Estimated by a model fitted to DFT

Formula  Symmetry  System  Theory  Remark  Result
corundum (alumina)  -  nearest-neighbor Hf$_\text{Al}$–Y$_\text{Al}$ pair  ML-estimated hybrid DFT (HSE06)  -  binding energy (positive if they attract) (Hf_Al(+1) + Y_Al(0) → Hf_Al–Y_Al(+1)) 0.19 eV
monoclinic HfO2  P21/c  interstitial N next to interstitial Ni  ML-hybrid DFT (HSE06)  -  binding energy (positive if they attract) (Fermi level at mid-gap) 0.97 eV
h-BN  P63/mmc  B on N's site next to Y on B's site  ML-hybrid DFT (HSE06)  -  binding energy (positive if they attract) (B_N(+1) + Y_B(+1) → B_N–Y_B(+2)) 2.63 eV
α-quartz germanium dioxide  -  nearest-neighbor Ca$_\text{Ge}$–H$_\text{i}$ pair  ML-estimated hybrid DFT (HSE06)  -  binding energy (positive if they attract) (Ca_Ge(-2) + H_i(+1) → Ca_Ge–H_i(-1)) 2.57 eV
bixbyite yttrium oxide  -  interstitial As (As$_\text{i}$) diffusion, q = +5  surrogate DFT (r2SCAN)  -  migration barrier 2.15 eV
m-zirconia  -  nearest-neighbor La$_\text{Zr}$–Cr$_\text{i}$ pair  ML-predicted hybrid DFT (HSE06)  -  binding energy (positive if they attract) (La_Zr(-1) + Cr_i(0) → La_Zr–Cr_i(-1)) 0.32 eV
α-quartz silica  P3$_{2}$21  nearest-neighbor C$_\text{O}$–V$_\text{Si}$ pair  estimated hybrid DFT (HSE06)  shallow levels aren't counted  transition level above valence band (-1/-2) 5.42 eV
wurtzite aluminum nitride  -  interstitial Sc (Sc$_\text{i}$) diffusion, q = +1  ML-predicted DFT (r2SCAN)  -  migration barrier 1.73 eV